compound; symmetry; system; method; DFT-RPBE adsorption energy E_ads of H [eV]
Be2Ge2AsSb3; C2; (101) surface; ML-RPBE; -0.2